compound	space group	case	functional	remark	result
MgTi2VN4	P2/c	neutral N vacancy, N-rich	ML-r2SCAN	-	energy of formation 2.76 eV
zinc telluride	P63mc, hexagonal	migration of the Zn vacancy, ion charge: 2, path: the easiest	ML-r²SCAN+rVV10 on a learned potential's paths	-	migration energy 1.18 eV
MgB7(010)/BaSnO3(110)	-	-	ML-r²SCAN+rVV10	this method failed a lab check	separation work 3.01 J/m²
C9H11Sb2NO13	P-1	-	ML-r²SCAN+rVV10	-	hole effective mass 8.4 m0
cadmium zinc beryllium sulfide (CdZn2Be2S5)	C2, monoclinic	-	ML-HSEsol	-	static k value 8.2
α-FeSi2 on ZnTe(110)	-	-	ML-r2SCAN	-	interfacial energy γ 1.87 J/m²
copper cadmium oxide (CuCdO2)	C2/m, monoclinic	-	ML-r²SCANh	-	static k value 10.9
CaTi7O8	Fm-3m	-	ML-r2SCAN	-	mean linear CTE at 300 K 8.1 ppm/°C
Mg-Al compound MgAl2	P63/mmc, hexagonal	(11-20) surface	ML-r2SCAN	-	E_vac − EF 3.97 eV
ZnFeO5P (1 0 0) surface	Pnma, orthorhombic	from the bulk band edges	ML-HSE06	-	VBM depth below vacuum 8.73 eV
Ba2Y5NiB12	P3	-	ML-r2SCAN	-	shear modulus 56 GPa
LiNa3BeSi2AsS6	Cc	(31-2) surface	ML-r2SCAN	-	VBM depth below vacuum 4.67 eV
In0.3125Ga0.6875As0.75Sb0.25–ZnTe0.4375S0.5625 heterointerface, coherently strained to (001)-oriented GaAs	-	-	ML-HSE06 + SOC	this method failed a lab check	band offset VBM(In0.3125Ga0.6875As0.75Sb0.25) − VBM(ZnS0.5625Te0.4375) 0.97 eV
Fm-3m Ir(111) on F-43m InP(111)B	-	-	ML-r²SCAN+rVV10	this method failed a lab check	separation work 3.06 J/m²
InZnSiBr	R3m, rhombohedral	-	ML-r²SCAN and r²SCAN+rVV10	-	static k value 12.7
NiO(100)/LuTaO4(010) interface	-	-	ML-r²SCAN+rVV10 with HSE06 band edges	-	band offset VBM(NiO) − VBM(LuTaO4) 2.33 eV
ZnSiAs2(110)/cubic PbTiO3(110) interface, lattice match 2	-	-	ML-r²SCAN+rVV10 with HSE06 band edges	-	band offset VBM(ZnSiAs2) − VBM(PbTiO3) 2.42 eV
AlRb2I2F19	P-1, triclinic	-	ML-r2SCAN	-	ΔEf -2.20 eV atom⁻¹
In2Mn2PNO8	P-1, triclinic	-	ML-r²SCAN+U	-	estimated E_gap 1.88 eV
Ti2InN(0001)/CuGaSe2(101)	-	-	ML-r²SCAN+rVV10	this method failed a lab check	separation work 2.86 J/m²
double perovskite NbErSr2O6 (1 1 -1) surface	-	from the bulk band edges	ML-HSE06	4f levels left out	VBM depth below vacuum 6.58 eV
calcium gallium selenide (CaGa4Se7)	Pmn21, orthorhombic	Se self-interstitial	ML-r²SCAN with HSE06 band edges	further charges may be stable	(+/0) charge transition level above the VBM 0.65 eV
β-Al1.25In0.5Ga0.25O3–β-AlGa0.75In0.25O3 heterointerface, coherently strained to (010)-oriented β-Al0.5Ga1.5O3	-	-	an ML model of a dielectric-dependent hybrid + SOC	this method failed a lab check	band offset CBM(β-AlIn0.25Ga0.75O3) − CBM(β-Al1.25In0.5Ga0.25O3) 0.26 eV
ScZn2Ga4SbN8	P4122	-	ML-r2SCAN	-	ε∞ (r2SCAN) 6.33
Al4CO4	Cmc21	N on O's site	ML-HSE06	further charges may be stable	(0/-) charge transition level above the VBM 2.20 eV
bilayer LiSe	-	-	ML-r²SCAN+rVV10	this method failed a lab check	interfacial work of separation 0.289 J/m²
K2LiInAs2	Ibam	-	ML-r²SCAN and r²SCAN+rVV10	-	static k value 11.9
lithium silver neptunium selenide (Li2AgNpSe4)	P2/m, monoclinic	(0 0 1) surface	ML-r2SCAN	-	surface energy per unit area 0.30 J/m²
non-crystalline Zr0.91Al0.04Hf0.05O1.98	-	-	ML-r²SCAN+rVV10	a learned potential made the glass	tensile modulus 141 GPa
Ti(0001)/CdF2(111)	-	-	ML-r²SCAN+rVV10 with HSE06 band edges	-	n-SBH 0.24 eV
Sr-Ca-Al compound SrCa2Al6	P6/mmm, hexagonal	(10-11) surface	ML-r2SCAN	-	DFT-r2SCAN adsorption energy of atomic sulfur -2.65 eV
Sc4NIn2	I4/mmm	-	ML-r2SCAN	-	ΔEf -0.94 eV atom⁻¹